Estimated by a model fitted to DFT

Task: estimate the estimated r2SCAN+rVV10 result for the BaAg2(011) [Imma]/Pd2Si(11-21) [P-62m] interface.
Answer: work of separation 1.83 J/m²